Calculated results with some random noise added

theta-aluminum(III) oxide, fluorine–nitrogen defect pair (FO–NO) by approximate HSE06 → double donor level (2+/+) above Ev 0.51 eV
diamond cubic elemental silicon, aluminum–zinc defect pair (AlSi–ZnSi) by approximate HSE06 → acceptor level (0/-) above Ev 0.01 eV
monoclinic HfO2 [P21/c], N on O's site next to S on O's site by approximate HSE06 (remark: N_O–S_O(+7) has rearranged away from the named sites; N_O–S_O(+7) may not be converged; N_O–S_O(+5) may not be converged; a level of N_O–S_O may be missing) → transition level (7+/5+) above Ev 1.65 eV
bixbyite diindium trioxide [Ia-3, No. 206], tin–oxygen defect pair (Sn_In–Oᵢ) by approximate HSE06 → double donor level (2+/+) above Ev 0.69 eV
alpha-quartz silicon(IV) oxide, arsenic–magnesium defect pair (AsSi–MgSi) by approximate HSE06 (remark: the host may rearrange around As_Si–Mg_Si(+1)) → donor level (+/0) above Ev 0.78 eV
zircon-type hafnium(IV) silicate, vacancy–vacancy defect pair (VHf–VO) by approximate HSE06 (remark: v_Hf–v_O(-4) may not be converged) → transition level (3-/4-) above Ev 5.15 eV
2H-MoS2 [P63/mmc], N on S's site next to N on S's site by approximate HSE06 (remark: N_S–N_S(-2) has its parts in two layers) → transition level (0/2-) above Ev 0.67 eV
monoclinic zirconium(IV) oxide, carbon–yttrium defect pair (CO–YZr) by approximate HSE06 → transition level (2+/0) above Ev 2.97 eV
C-type yttrium sesquioxide, vacancy–vacancy defect pair (VO–VO) by approximate HSE06 → transition level (4+/3+) above Ev 2.28 eV
4H-carborundum, aluminum–carbon defect pair (AlSi–CSi) by approximate HSE06 → acceptor level (0/-) above Ev 0.89 eV
cubic scandium sesquioxide [Ia-3, No. 206], silicon–vacancy defect pair (SiSc–VSc) by approximate HSE06 (remark: the host may rearrange around Si_Sc–v_Sc(+3); the host may rearrange around Si_Sc–v_Sc(+2)) → triple donor level (3+/2+) above Ev 0.77 eV
β-Si3N4 [P63/m], B on Si's site next to C on N's site by approximate HSE06 → acceptor level (0/-) above Ev 1.88 eV